Neither calculated nor measured, every value below is a machine-learned model's estimate of what the named method would find. Some random noise has been added.

The surrogate r2SCAN functional places the interfacial segregation energy for Ga occupying one Si site at the junction of amorphous Si0.7Ge0.3O2 and Si(001) (remark: an idealized interface; a learned potential made the glass) at -0.99 eV.
Using surrogate r2SCAN, we find that the impurity-modified work of separation for the Au(111)/VSi2(0001) (C40 structure) interface with Si at a dose of 1.3e15 cm^-2 (remark: not checked against measurements) is 1.68 J/m2.
For reference, the surrogate r2SCAN+rVV10 relaxed adhesion energy (work per area to split the interface, minimized over which surface keeps the impurity) for the interface between Nb(110) and Ta-ended tungsten carbide-type TaN(0001) containing 7.2e14 Cl atoms per square centimetre (remark: this method has passed no lab check, and failed one on pairs that react) is 0.6 J/m2.
The short answer is that the surrogate r2SCAN interfacial work of separation (both surfaces relaxed, impurity retained by the one that binds it more strongly) for a layer of W(110) on a substrate of HfO2(001) (baddeleyite structure) with N at 8.2 atoms per nm² sandwiched between them (remark: not checked against measurements) is 1.3 J/m2.
Using surrogate HSE06, we find that the pair dissociation energy (energy needed to split the neutral pair into isolated neutral defects) for Zn at a site normally held by Ge paired with the Au_i defect at nearest-neighbour distance in SiGe, ordered as zinc blende (the real alloy is random) is about 1.23 eV.
When the Mg/Si(001) heterointerface hosting a single O interstitial (remark: an idealized interface) is treated with surrogate r2SCAN, the segregation energy (final minus initial energy as the dopant leaves the semiconductor interior for the best interface site) is -1.8 eV.
In surrogate HSE06, the full dissociation energy (cost of separating the cluster into a vacancy and individual dopants, all neutral) associated with the vacancy-centred Al2SV cluster in germanium is about 3.5 eV.
In the surrogate r2SCAN description of the Ba(110)/TiN(110) (rock salt structure) interface after the addition of C at 1.83 monolayer coverage (remark: not checked against measurements), the relaxed work of separation (impurity left on the energetically preferred surface) is 1.7 J/m2.
If surrogate r2SCAN is used for the Ta(110)/BeO(11-20) (wurtzite structure) interface after the addition of 1.6e14 atoms/cm² of Mg (remark: not checked against measurements), the resulting relaxed adhesion energy (work per area to split the interface, minimized over which surface keeps the impurity) is 0.9 J/m².
